Values estimated by a neural network

InAs1−xSbx (x = 0.0625)/In0.5625Ga0.4375As0.125P0.875 interface on InP(001)
functional: ML-HSE06 with spin–orbit coupling
remark: this method failed a lab check
valence band lineup (InAs0.9375Sb0.0625 measured from In0.5625Ga0.4375As0.125P0.875): 0.5 eV

AlAs1−xPx (x = 0.625)/InxAl1−xAs (x = 0.125) interface on GaP(001)
functional: ML-HSE06 with spin–orbit coupling
remark: this method failed a lab check
valence band lineup (AlAs0.375P0.625 measured from In0.125Al0.875As): -0.5 eV

In0.0625Ga0.9375As0.5625Sb0.4375/AlP on InP(001)
functional: ML-HSE06 with spin–orbit coupling
remark: this method failed a lab check
valence band lineup (In0.0625Ga0.9375As0.5625Sb0.4375 measured from AlP): 1.0 eV

GaP0.125Sb0.875/GaAs0.1875Sb0.8125 on InAs(001)
functional: ML-HSE06 with spin–orbit coupling
remark: this method failed a lab check
valence band lineup (GaP0.125Sb0.875 measured from GaAs0.1875Sb0.8125): 0.0 eV

InxGa1−xAs (x = 0.5625)/In0.5625Ga0.4375As0.9375Sb0.0625 interface on InP(001)
functional: ML-HSE06 with spin–orbit coupling
remark: this method failed a lab check
valence band lineup (In0.5625Ga0.4375As measured from In0.5625Ga0.4375As0.9375Sb0.0625): -0.1 eV

AlP/In0.0625Ga0.9375As on GaAs(001)
functional: ML-HSE06 with spin–orbit coupling
remark: this method failed a lab check
valence band lineup (AlP measured from In0.0625Ga0.9375As): -1.0 eV

InAs1−xPx (x = 0.5)/In0.3125Al0.125Ga0.5625As0.9375P0.0625 interface on InP(001)
functional: ML-HSE06 with spin–orbit coupling
remark: this method failed a lab check
valence band lineup (InAs0.5P0.5 measured from In0.3125Al0.125Ga0.5625As0.9375P0.0625): -0.1 eV

MgSe1−xTex (x = 0.25)/Zn0.5Mg0.5S0.25Te0.75 interface on In0.9375Al0.0625As(001)
functional: ML-HSE06 with spin–orbit coupling
remark: this method failed a lab check
valence band lineup (MgSe0.75Te0.25 measured from Zn0.5Mg0.5S0.25Te0.75): -0.7 eV